These calculated values have been blurred a little, so none is exact

* monoclinic HfO2 (P21/c), vacancy left by a missing O atom immediately neighbouring Sn substituting for Hf: approximate HSE06 +2/0 ionization level above the VBM 3.14 eV